Compound; Symmetry; Case; Theory; Remark; Result
amorphous Al84Sc9Si7 oxide; -; -; ML-r2SCAN+rVV10; a learned potential made the glass; mass per unit volume 3.17 g/cm³
amorphous Si55Mg25Y20 oxide; -; -; ML-r2SCAN; a learned potential made the glass; estimated energy gap including band tails 4.55 eV
Pnma NiSi (001)/Fm3̄m CrN (100) interface; -; -; ML-r2SCAN+rVV10 with HSE06 band edges; this method failed a lab check; electron injection barrier 0.40 eV
YPt₂/α-Ga₂O₃ (112̄0) Schottky contact; -; -; ML-r2SCAN with HSE06 band edges; this method failed a lab check; electron injection barrier 0.84 eV
Sn (100) coating on ilmenite-structured ZnTiO₃ (0001); -; -; ML-r2SCAN+rVV10 with HSE06 band edges; -; electron injection barrier 1.79 eV
C₈Hf₅N₈Th₆Ti₅; P1; -; ML-r2SCAN; -; incompressibility 203 GPa
Bi₂Ge₂La₅; Cmce; (021) slab; ML-r2SCAN; -; ΔE_ads(NH₃) at the r²SCAN level -1.00 eV
AlPt₂Y₂; Immm; (103) slab; ML-r2SCAN; -; surface energy 1.31 J m⁻²
Bi₃Ga₅O₁₂; Ia3̄d; (110) slab; ML-RPBE; -; DFT-RPBE adsorption energy E_ads of H -0.40 eV
amorphous K46Sn34In20 oxide; -; -; ML-r2SCAN with HSE06's shift; "a learned potential made the glass; this method failed a lab check"; estimated Tauc band gap 2.65 eV
Te₄Ti₂V; Cm; interstitial tellurium diffusion, path: the easiest; ML-r2SCAN+rVV10 on a learned potential's paths; -; E_mig 0.21 eV
BaSi4O9; P-6c2; -; ML-G0W0 with spin-orbit coupling; -; estimated bandgap energy 7.62 eV